{"formula": "Y3CuAg6Pd3", "sg": "P-1", "xc": "ML-r2SCAN meta-GGA", "plasma frequency [eV]": 3.91}
{"formula": "monoclinic Co14Ag3PdPt2", "sg": "P2/m, no. 10", "xc": "ML-r2SCAN meta-GGA", "plasma frequency [eV]": 5.33}
{"formula": "NbPtGa2", "sg": "P4/mmm", "xc": "ML-r2SCAN meta-GGA", "plasma frequency [eV]": 5.19}
{"formula": "rhombohedral CaLa3Rh8", "sg": "R3m, no. 160", "xc": "ML-r2SCAN meta-GGA", "plasma frequency [eV]": 3.69}